amorphous hafnium tantalum oxide (Hf0.85Ta0.15O2.075) by ML-r²SCAN+rVV10 (remark: a learned potential made the glass) -> E 144 GPa
amorphous BLaON (38.8 at.% B, 4.3 at.% La, 41.6 at.% O and 15.4 at.% N) by ML-r²SCAN+rVV10 (remark: a learned potential made the glass) -> E 67 GPa
amorphous SiCaBON (33.3 at.% Si, 6 at.% Ca, 3.4 at.% B, 16.6 at.% O and 40.7 at.% N) by ML-r²SCAN+rVV10 (remark: a learned potential made the glass) -> E 163 GPa
amorphous silicon calcium barium oxide (Ca/(Si+Ca+Ba) = 0.24, Ba/(Si+Ca+Ba) = 0.2) by ML-r²SCAN+rVV10 (remark: a learned potential made the glass) -> E 61 GPa
amorphous Sc90B10 oxynitride with 77% N by ML-r²SCAN+rVV10 (remark: a learned potential made the glass) -> E 148 GPa
amorphous Si60B25Y15 oxide by ML-r²SCAN+rVV10 (remark: a learned potential made the glass) -> E 59 GPa
amorphous Zn77W15In8 oxide by ML-r²SCAN+rVV10 (remark: a learned potential made the glass) -> E 81 GPa
amorphous Si69K14Mg9W8 oxide by ML-r²SCAN+rVV10 (remark: a learned potential made the glass) -> E 50 GPa
amorphous Te53Sn24Zn16Zr7 oxide by ML-r²SCAN+rVV10 (remark: a learned potential made the glass) -> E 63 GPa
amorphous SiBCN (atomic ratio Si:B:C:N = 18:49:6:27, mass density 1.812 g cm⁻³) by ML-r²SCAN+rVV10 (remark: a learned potential made the glass) -> E 115 GPa
amorphous Te-Ge-In (40 at.% Ge and 11 at.% In, balance Te) by ML-r²SCAN+rVV10 (remark: a learned potential made the glass) -> E 31 GPa
amorphous Ni47Hf38Mg15 oxynitride with 28% N by ML-r²SCAN+rVV10 (remark: a learned potential made the glass) -> E 131 GPa
amorphous Zr-B-Nb (29 at.% B and 27 at.% Nb, balance Zr) by ML-r2SCAN meta-GGA (remark: a learned potential made the glass; the modulus is about 15% above a fully relaxed glass's) -> E 124 GPa
amorphous Ge-Te-Ga-Si (36 at.% Te, 16 at.% Ga and 11 at.% Si, balance Ge) by ML-r²SCAN+rVV10 (remark: a learned potential made the glass) -> E 46 GPa
amorphous Si-Hf-O (cation ratio Si:Hf = 84:16) by ML-r²SCAN+rVV10 (remark: a learned potential made the glass) -> E 69 GPa
amorphous Te-Ge-Se-In (24 at.% Ge, 19 at.% Se and 13 at.% In, balance Te) by ML-r²SCAN+rVV10 (remark: a learned potential made the glass) -> E 24 GPa